Learned estimates of DFT results.

We ran ML-r²SCAN+rVV10 on glassy silicon-antimony-tellurium-sulfur (3 at.% Si, 50 at.% Sb, 33 at.% Te and 14 at.% S) (remark: a learned potential made the glass) and found that its Young's modulus (Y) is 22.3 GPa.

When glassy Si₀.₂B₀.₄₂₉N₀.₃₇₁:H (30 at.% H, 2.801 g/cm3) is calculated with ML-r²SCAN+rVV10 (remark: a learned potential made the glass), the Young's modulus (Y) is 311 GPa.

We ran ML-r²SCAN on amorphous Fe50B37W13 (remark: a learned potential made the glass; the modulus is about 15% above a fully relaxed glass's) and found that its Young's modulus (Y) is 226 GPa.

We ran ML-r²SCAN+rVV10 on glassy tin-arsenic-tellurium (11 at.% Sn, 11 at.% As and 78 at.% Te) (remark: a learned potential made the glass) and found that its Young's modulus (Y) is 20.9 GPa.

We ran ML-r²SCAN+rVV10 on glassy Si-Nb-O (cation ratio Si:Nb = 52:48) (remark: a learned potential made the glass) and found that its Young's modulus (Y) is 58 GPa.

We ran ML-r²SCAN+rVV10 on amorphous Al57Li43 oxide (remark: a learned potential made the glass) and found that its Young's modulus (Y) is 110 GPa.

We ran ML-r²SCAN+rVV10 on glassy antimony-tellurium-sulfur (21 at.% Sb, 52 at.% Te and 27 at.% S) (remark: a learned potential made the glass) and found that its Young's modulus (Y) is 20.0 GPa.

When glassy indium-germanium-tellurium-selenium (10 at.% In, 21 at.% Ge, 16 at.% Te and 53 at.% Se) is calculated with ML-r²SCAN+rVV10 (remark: a learned potential made the glass), the Young's modulus (Y) is 19.8 GPa.

When amorphous Al35B27Zr22K16 oxide is calculated with ML-r²SCAN+rVV10 (remark: a learned potential made the glass), the Young's modulus (Y) is 69 GPa.

When amorphous Ga31Se69 is calculated with ML-r²SCAN+rVV10 (remark: a learned potential made the glass), the Young's modulus (Y) is 25.8 GPa.

We ran ML-r²SCAN+rVV10 on glassy Sn-In-Ga-Hf-O (cation ratio Sn:In:Ga:Hf = 45:28:17:10) (remark: a learned potential made the glass) and found that its Young's modulus (Y) is 124 GPa.

We ran ML-r²SCAN+rVV10 on amorphous In37Si30Hf27Ge6 oxide (remark: a learned potential made the glass) and found that its Young's modulus (Y) is 98 GPa.

We ran ML-r²SCAN+rVV10 on glassy Nb-Ti-Mg-Zn-O (cation ratio Nb:Ti:Mg:Zn = 66:20:7:7) (remark: a learned potential made the glass) and found that its Young's modulus (Y) is 82 GPa.

When amorphous Al95S5 oxide is calculated with ML-r²SCAN+rVV10 (remark: a learned potential made the glass), the Young's modulus (Y) is 157 GPa.

We ran ML-r²SCAN on melt-quenched amorphous lutetium-tungsten-boron (63 at.% Lu, 10 at.% W and 27 at.% B) (remark: a learned potential made the glass; the modulus is about 15% above a fully relaxed glass's) and found that its Young's modulus (Y) is 76 GPa.

We ran ML-r²SCAN+rVV10 on glassy Si₀.₅₄₅N₀.₄₅₅:H (23 at.% H, 2.725 g/cm3) (remark: a learned potential made the glass) and found that its Young's modulus (Y) is 182 GPa.

We ran ML-r²SCAN+rVV10 on glassy Al₁₉.₈Si₁₂Y₇O₅₅.₁N₆.₁ (remark: a learned potential made the glass) and found that its Young's modulus (Y) is 121 GPa.

When amorphous C81In13Y6 oxide is calculated with ML-r²SCAN+rVV10 (remark: a learned potential made the glass), the Young's modulus (Y) is 46.2 GPa.

We ran ML-r²SCAN on melt-quenched amorphous iron-hafnium-boron (70 at.% Fe, 15 at.% Hf and 15 at.% B) (remark: a learned potential made the glass; the modulus is about 15% above a fully relaxed glass's) and found that its Young's modulus (Y) is 147 GPa.

When amorphous Zr30Nb24Y23Hf23 oxide is calculated with ML-r²SCAN+rVV10 (remark: a learned potential made the glass), the Young's modulus (Y) is 122 GPa.

We ran ML-r²SCAN+rVV10 on amorphous Ge80Si20 oxide (remark: a learned potential made the glass) and found that its Young's modulus (Y) is 47.0 GPa.

We ran ML-r²SCAN on glassy palladium-boron (46 at.% Pd and 54 at.% B) (remark: a learned potential made the glass; the modulus is about 15% above a fully relaxed glass's) and found that its Young's modulus (Y) is 119 GPa.

We ran ML-r²SCAN+rVV10 on glassy tantalum-titanium-phosphorus-tellurium (27 at.% Ta, 15 at.% Ti, 9 at.% P and 49 at.% Te) (remark: a learned potential made the glass) and found that its Young's modulus (Y) is 47.3 GPa.

We ran ML-r²SCAN on melt-quenched amorphous nickel-titanium-aluminum-phosphorus (38 at.% Ni, 32 at.% Ti, 15 at.% Al and 15 at.% P) (remark: a learned potential made the glass; the modulus is about 15% above a fully relaxed glass's) and found that its Young's modulus (Y) is 142 GPa.